# Neural-network predictions

[ML-r²SCAN+rVV10] amorphous boron-carbon (6 at.% B and 94 at.% C, mass density 2.472 g cm⁻³) (remark: a learned potential made the glass): Young's modulus (Y) = 349 GPa